Task: estimate the ML-DFT (r2SCAN) result for ordered YGa$_{0.75}$In$_{0.25}$ (R$\bar{3}$m).
Answer: second-order elastic constant C$_{33}$ 138 GPa

Task: estimate the ML-r²SCAN+rVV10 result for Ba2Ag (Pnma).
Answer: second-order elastic constant C$_{33}$ 21 GPa

Task: estimate the ML-r²SCAN+rVV10 result for Sr6AgTe2 (P-62m).
Answer: second-order elastic constant C$_{33}$ 41 GPa

Q: What does ML-DFT (r2SCAN) give for Sr3SiLi8 (P6/mmm)?
A: The second-order elastic constant C$_{33}$ is 38 GPa.

Task: estimate the ML-DFT (r2SCAN) result for SnPt$_2$Pd$_2$RhY$_3$ (Amm2).
Answer: second-order elastic constant C$_{33}$ 176 GPa

Task: estimate the ML-DFT (r2SCAN) result for SnCaNi$_2$ (Pmm2).
Answer: second-order elastic constant C$_{33}$ 104 GPa

Q: What does ML-r²SCAN+rVV10 give for MnPtNiSe$_3$ (P2$_1$/m)?
A: The second-order elastic constant C$_{33}$ is 98 GPa.

Q: What does ML-DFT (r2SCAN) give for V$_4$BaO$_9$ (P4/n)?
A: The second-order elastic constant C$_{33}$ is 47 GPa.